None of the values below was calculated or measured; each is a machine-learned estimate of what the named method would yield. Some random noise has been added.

The work of adhesion (energy per area to part the interface into relaxed surfaces, leaving the impurity where the energy is lower) that ML-estimated r²SCAN assigns to Au(001) deposited over F at 5.0 atoms per nm² on IrO2(110) (remark: not checked against measurements) is about 0.7 J m-2.
If you need the relaxed work of separation for Ag(111) on WSi2(001) with Ti at a coverage of 0.17 ML trapped beneath the film (remark: not checked against measurements), ML-estimated r²SCAN gives about 1.7 J m-2.
Evaluating the work of separation for a layer of Rh(111) on a substrate of β-gallia-type Ga2O3(010) with an amount of O equivalent to 3/4 ML sandwiched between them (remark: not checked against measurements) with ML-estimated r²SCAN gives 0.7 J m-2.
In ML-estimated r2SCAN+rVV10, the relaxed work of separation (cost per unit area of detaching the film, with the impurity on the more favourable face) associated with Ag(001) on PdCoO2(01-12) with B at a coverage of 1.20 ML where the two meet (remark: this method has passed no lab check, and failed one on pairs that react) is 1.7 J m-2.
ML-estimated r²SCAN puts the work of separation (relaxed separated slabs minus the joined interface, per unit area, with the impurity on its preferred side) for a layer of Ag(001) on a substrate of MoO2(100) with C impurities at 9.1e14 cm⁻² sandwiched between them (remark: not checked against measurements) at 0.43 J m-2.
ML-estimated r²SCAN predicts the relaxed film-substrate work of separation for the V(110)-on-NaF(001) interface carrying 8.0 C atoms per square nanometre (remark: not checked against measurements) to be about 0.42 J m-2.
Going by ML-estimated r²SCAN, the relaxed interfacial work of separation for the NiAl(110)/NbN(001) interface after the addition of 3.4 Cl atoms per square nanometre (remark: not checked against measurements) should be 0.2 J m-2.
Going by ML-estimated r²SCAN, the relaxed separation work (lower of the values for leaving the impurity on the film or on the substrate) for Pt(001) in contact with WO3(001) across an interface containing S at a dose of 1.0e15 cm^-2 (remark: not checked against measurements) should be 0.1 J m-2.
The work of adhesion (energy per area to part the interface into relaxed surfaces, leaving the impurity where the energy is lower) for Nb(110) on MgTiO3(10-14) with C impurities at 4.0e14 cm⁻² where the two meet (remark: not checked against measurements), according to ML-estimated r²SCAN, is 1.4 J m-2.
In this work, the relaxed interfacial work of separation for the Fe(110)-on-NaCl(110) interface carrying 1.1e15 O atoms per square centimetre (remark: not checked against measurements) at the ML-estimated r²SCAN level is 0.22 J m-2.
Checked the ML-estimated r²SCAN relaxed work of separation for Tl(0001) deposited over O at an areal density of 12.7 nm^-2 on PtCoO2(11-20) (remark: not checked against measurements) and got about 1.19 J m-2.
With the ML-estimated r2SCAN+rVV10 functional, the relaxed work of separation (impurity left on the energetically preferred surface) for TiN(001) bonded to MgTiO3(10-14) with C at an areal density of 8.0 nm^-2 in between (remark: this method failed a lab check: a work of adhesion's change between two substrates) works out to 1.06 J m-2.
Going by ML-estimated r2SCAN+rVV10, the impurity-modified work of separation for the Ru(0001)/LaAlO3(10-14) interface after the addition of an amount of H equivalent to 0.60 ML (remark: this method failed a lab check: a work of adhesion's change between two substrates) should be about 0.9 J m-2.
Going by ML-estimated r²SCAN, the work of separation after relaxation for an interface holding 8.6e14 C atoms per square centimetre between Rh(111) and La2SiO5(100) (remark: not checked against measurements) should be 0.7 J m-2.
ML-estimated r2SCAN+rVV10 puts the relaxed work of separation (cost per unit area of detaching the film, with the impurity on the more favourable face) for the Bi(0001)/W-terminated W2B(001) boundary decorated with F at 13.0 atoms per nm² (remark: this method has passed no lab check, and failed one on pairs that react) at 0.3 J m-2.
[ML-estimated r2SCAN+rVV10] The interfacial work of separation for a layer of V(110) on a substrate of LiTaO3(10-10) with 7.1e14 atoms/cm² of C sandwiched between them (remark: this method failed a lab check: a work of adhesion's change between two substrates) is 1.6 J m-2.
The interfacial work of separation obtained with ML-estimated r²SCAN for Zn(0001)/Ti-terminated Ti5Si3(10-11) with H at 2.5 atoms per nm² between film and substrate (remark: not checked against measurements) is about 2.4 J m-2.
